Properties predicted by machine learning (not simulated directly):

With ML-r2SCAN, we obtain for the tetragonal praseodymium lithium antimonide PrLiSb2 (112) surface (space group P4/nmm, No. 129) an adsorption energy of O by r2SCAN of -0.71 eV.
With ML-r2SCAN, we obtain for the orthorhombic Ba2TiSiP4 (100) surface (space group Fddd, No. 70) an adsorption energy of H by r2SCAN of 0.05 eV.
With ML-BEEF-vdW, on RPBE's structures, we obtain for the tetragonal AlSbO4 (110) surface (space group I-4, No. 82) an adsorption energy of N by BEEF-vdW of 2.21 eV.
Calculations on the tetragonal rhodium telluride RhTe (101) surface (space group P4/mmm, No. 123) with ML-BEEF-vdW, on RPBE's structures yield an adsorption energy of O by BEEF-vdW of 1.58 eV.
Calculations on the (100) surface of Bi3GaTe6 (space group Cm) with an ML model of the study of adsorption in HSE06 (starting from r²SCAN's structures) yield an adsorption energy of COOH by HSE06 of 0.42 eV.
With ML-r2SCAN, we obtain for the (10-14) surface of As (space group R-3m) an adsorption energy of OOH by r2SCAN of 3.96 eV.
With an ML model of the study of adsorption in HSE06 (starting from r²SCAN's structures), we obtain for the hexagonal iron nickel molybdenum arsenide Fe2NiMoAs2 (10-10) surface (space group P-62m, No. 189) an adsorption energy of OH by HSE06 of -0.65 eV.
With an ML model of the study of adsorption in HSE06 (starting from r²SCAN's structures), we obtain for the triclinic Y4Si3O12 (112) surface (space group P-1, No. 2) an adsorption energy of F by HSE06 of 0.99 eV.
With ML-r2SCAN, we obtain for the tetragonal silver mercury cadmium oxide AgHg4CdO8 (001) surface (space group I-4m2, No. 119) an adsorption energy of F by r2SCAN of 1.24 eV.
Calculations on the tetragonal intermetallic Sr2AgZn4In3 (110) surface (space group P-4m2, No. 115) with ML-RPBE yield an adsorption energy of N by RPBE of 0.30 eV.
With an ML model of the study of adsorption in HSE06+D4 (starting from r²SCAN's structures), we obtain for the rhombohedral iridium scandium hafnium telluride IrSc3Hf6Te6 (02-21) surface (space group R-3, No. 148) an adsorption energy of H by HSE06+D4 of -1.16 eV.
With ML-RPBE, we obtain for the monoclinic barium platinum silicide BaPtSi (10-1) surface (space group P2_1/c, No. 14) an adsorption energy of N by RPBE of -0.33 eV.
Calculations on the triclinic CaBi25MnThSe18S3 (001) surface (space group P1, No. 1) with ML-r2SCAN yield an adsorption energy of N by r2SCAN of 1.53 eV.
Calculations on the cubic Ni (110) surface (space group I-43m, No. 217) with ML-RPBE yield an adsorption energy of Cl by RPBE of -1.16 eV.
With an ML model of the study of adsorption in HSE06 (starting from r²SCAN+rVV10's structures), we obtain for the orthorhombic Ba6FeNi3P2Rh7 (120) surface (space group Pmm2, No. 25) an adsorption energy of H by HSE06 of -0.87 eV.
Calculations on the triclinic tantalum tungsten germanide Ta7WGe16 (01-2) surface (space group P-1, No. 2) with ML-RPBE yield an adsorption energy of N by RPBE of -0.55 eV.
Calculations on the orthorhombic barium tin oxide BaSnO3 (001) surface (space group Pnma, No. 62) with an ML model of the study of adsorption in HSE06 (starting from r²SCAN+rVV10's structures) yield an adsorption energy of O by HSE06 of 2.72 eV.
With ML-RPBE, we obtain for the tetragonal intermetallic Hf2In5 (211) surface (space group P4/mbm, No. 127) an adsorption energy of N by RPBE of -1.54 eV.
With an ML model of the study of adsorption in HSE06+D4 (starting from r²SCAN+rVV10's structures), we obtain for the (112) surface of CaCuAs (space group I41md) an adsorption energy of CO by HSE06+D4 of -1.15 eV.
Calculations on the (112) surface of In2AlTe3 (space group C2/m) with an ML model of the study of adsorption in HSE06+D4 (starting from r²SCAN's structures) yield an adsorption energy of H2O by HSE06+D4 of -0.83 eV.
Calculations on the (103) surface of Zr4AgSe2 (space group I4/mmm) with ML-RPBE yield an adsorption energy of O by RPBE of -2.59 eV.
With an ML model of the study of adsorption in HSE06+D4 (starting from r²SCAN's structures), we obtain for the (30-34) surface of Zr2Ti4Mo6W3N18 (space group P63/mcm) an adsorption energy of OH by HSE06+D4 of -1.83 eV.
Calculations on the (011) surface of SrAlBiTe3 (space group Imm2) with ML-r2SCAN yield an adsorption energy of H by r2SCAN of 0.00 eV.
Calculations on the orthorhombic scandium nickel antimonide ScNiSb (100) surface (space group Pmma, No. 51) with ML-BEEF-vdW, on RPBE's structures yield an adsorption energy of CO by BEEF-vdW of -1.92 eV.